Task: estimate the ML-r2SCAN result for Sc₄Fe₃Mn (space group R3̄m).
Answer: hydrostatic bulk modulus 72 GPa

Task: estimate the ML-r2SCAN result for Ba₃Ga₂N₄ (space group Pnna).
Answer: hydrostatic bulk modulus 76 GPa

Q: What does ML-r2SCAN give for Ce2Ir3Ge5 (space group Ibam)?
A: The hydrostatic bulk modulus is 143 GPa.

Q: What does ML-r2SCAN give for Na₃InCr₂Se₆ (space group C2/m)?
A: The hydrostatic bulk modulus is 48 GPa.

Q: What does ML-r2SCAN give for Y2Pd3AuGe4 (space group P-4m2)?
A: The hydrostatic bulk modulus is 120 GPa.

Q: What does ML-r2SCAN+rVV10 give for C₃₆H₃₆N₂Si₂ (space group Cm)?
A: The hydrostatic bulk modulus is 11 GPa.

Q: What does ML-r2SCAN give for Sc3TiGaAl2Sn2 (space group Amm2)?
A: The hydrostatic bulk modulus is 88 GPa.

Task: estimate the ML-r2SCAN result for BiLaO₃ (space group P1̄).
Answer: hydrostatic bulk modulus 50 GPa

Q: What does ML-r2SCAN give for LiTiAl₂Au₄ (space group Pmc2₁)?
A: The hydrostatic bulk modulus is 118 GPa.

Task: estimate the ML-r2SCAN result for Mn6Fe2Ni3PdSe18 (space group I4/mmm).
Answer: hydrostatic bulk modulus 57 GPa

Task: estimate the ML-r2SCAN+rVV10 result for SrThAs2S8 (space group P42/mbc).
Answer: hydrostatic bulk modulus 34 GPa

Q: What does ML-r2SCAN give for Sr₂Co₂Ge₂C (space group C2/m)?
A: The hydrostatic bulk modulus is 58 GPa.

Task: estimate the ML-r2SCAN result for CoPd₉Pt₂ (space group P4/mmm).
Answer: hydrostatic bulk modulus 194 GPa

Q: What does ML-r2SCAN give for WPt₅Zn₄ (space group P4/mmm)?
A: The hydrostatic bulk modulus is 213 GPa.

Q: What does ML-r2SCAN give for La₂Ag₉C (space group C2)?
A: The hydrostatic bulk modulus is 83 GPa.

Q: What does ML-r2SCAN give for Ti₅NbCa₄ (space group Pmma)?
A: The hydrostatic bulk modulus is 42 GPa.